Output of a DFT surrogate for real and hypothetical materials.

With ML-r2SCAN+rVV10, we obtain for the interchange of one S atom and one Ca atom in CaHo2S4 (Pnma) (charge: 0) a site-exchange energy for two neighboring atoms of 5.22 eV. Calculations on the interchange of one Cu atom and one Si atom in Cu2SiSe3 (Cc) (charge: 0) with ML-r²SCAN yield a site-exchange energy for two neighboring atoms of 1.75 eV. With ML-r²SCAN, we obtain for the interchange of one Sn atom and one Te atom in Sn(TeO3)2 (P2_1/c) (charge: 0) a site-exchange energy for two neighboring atoms of 3.21 eV. Calculations on the interchange of one In atom and one Zr atom in In12ZrN7 (R-3) (charge: 0) with ML-r²SCAN yield a site-exchange energy for two neighboring atoms of 1.02 eV. Calculations on the interchange of one B atom and one Sr atom in SrBF5 (Pbcm) (charge: 0) with ML-r²SCAN yield a site-exchange energy for two neighboring atoms of 5.71 eV. With ML-r²SCAN, we obtain for Ba and Zn on each other's sites in Ba9Be3Zn33Co2 (P63/mmc) (charge: 0) a site-exchange energy for two neighboring atoms of 2.32 eV. With ML-r²SCAN, we obtain for Y and Zn on each other's sites in ZnY2F8 (P21/c) (charge: 0) a site-exchange energy for two neighboring atoms of 1.13 eV. Calculations on the interchange of one F atom and one I atom in Cs4IF3 (Cmmm) (charge: 0) with ML-r2SCAN+rVV10 yield a site-exchange energy for two neighboring atoms of 1.39 eV. Calculations on the interchange of one Cu atom and one Sn atom in kiddcreekite (Cu6SnWS8) (charge: 0) with ML-r²SCAN yield a site-exchange energy for two neighboring atoms of 2.31 eV. Calculations on Cd and Ni on each other's sites in Mg2Cd3NiTe4Se2 (I-42m) (charge: 0) with ML-r2SCAN+rVV10 yield a site-exchange energy for two neighboring atoms of 0.04 eV. Calculations on the interchange of one P atom and one Rh atom in Ti2Rh5P (Pbam) (charge: 0) with ML-r²SCAN yield a site-exchange energy for two neighboring atoms of 2.70 eV. With ML-r2SCAN+U, we obtain for the interchange of one Li atom and one Ti atom in LiSc2Ti3Cu3O11 (P1) (charge: 0) a site-exchange energy for two neighboring atoms of 0.74 eV.